Estimated by a model fitted to DFT

| Compound | Method | Remark | Result |
|---|---|---|---|
| Pm-3n Mo3Si(100) on Pm-3m YAg(110) | estimated r²SCAN+rVV10 | - | interface separation energy 2.98 J/m^2 |
| PdCoO₂(0001) (R3̄m)/Ti₂GaC(0001) (P6₃/mmc) interface | estimated r²SCAN+rVV10 | - | interface separation energy 7.02 J/m^2 |
| HoMg(110) (Pm3̄m)/Nb₂B₃(010) (Cmcm) interface | estimated r²SCAN+rVV10 | - | interface separation energy 3.17 J/m^2 |
| Cu₃Al(100) (Pmmn)/HfRu(111) (Pm3̄m) interface | estimated r²SCAN+rVV10 | - | interface separation energy 3.69 J/m^2 |
| FeNi(100) (P4/mmm)/NaH(100) (Fm3̄m) interface | estimated r²SCAN+rVV10 | this method failed a lab check: work of separation | interface separation energy 1.22 J/m^2 |
| NiAl(110) on ZrO2(110) (polar orthorhombic hafnia structure) | estimated r²SCAN+rVV10 | this method failed a lab check: a work of adhesion's change between two substrates | work of interfacial separation per unit area 1.65 J/m^2 |
| YPtSb(100) (F4̄3m)/MgSb₂O₆(001) (P4₂/mnm) interface | estimated r²SCAN+rVV10 | - | interface separation energy 2.89 J/m^2 |
| Co(110) (Fm3̄m)/HfSe₃(001) (P2₁/m) interface | estimated r²SCAN+rVV10 | this method failed a lab check: work of separation | interface separation energy 1.74 J/m^2 |
| Ti₅Si₃(101̄0) (P6₃/mcm)/Sb₂S₃(101) (Pnma) interface | estimated r²SCAN+rVV10 | this method failed a lab check: work of separation | interface separation energy 3.11 J/m^2 |
| VRh₃(100) (Pm3̄m)/Ir(110) (Fm3̄m) interface | estimated r²SCAN+rVV10 | - | interface separation energy 6.26 J/m^2 |
| Cmcm CaAg(001) on Im-3m Ta(110) | estimated r²SCAN+rVV10 | - | interface separation energy 2.18 J/m^2 |
| Co(0001)/rutile-type GeO₂(100) stack | estimated r²SCAN+rVV10 | this method failed a lab check: a work of adhesion's change between two substrates | work of interfacial separation per unit area 1.35 J/m^2 |
| Li(100) (Im3̄m)/BaTe(100) (Fm3̄m) interface | estimated r²SCAN+rVV10 | this method failed a lab check: work of separation | interface separation energy 0.53 J/m^2 |
| CoPt(100) (P4/mmm)/Y₃Ge₅(001) (Fdd2) interface | estimated r²SCAN+rVV10 | - | interface separation energy 3.26 J/m^2 |
| PtO₂(110) (Pnnm)/SnF₃(100) (Fm3̄m) interface | estimated r²SCAN+rVV10 | - | interface separation energy 0.91 J/m^2 |
| W₂C(101) (Pbcn)/ZrTe₂(0001) (P3̄m1) interface | estimated r²SCAN+rVV10 | - | interface separation energy 1.76 J/m^2 |